| compound | space group | theory | permittivity at 633 nm (ε1) |
|---|---|---|---|
| tetragonal Sr2NiCu3As4 | P-4m2, #115 | ML-r2SCAN | -0.7 |